Note that the room-temperature ML-estimated bandgap of Cs2CdSi3Se8 is 3.28 electron volts.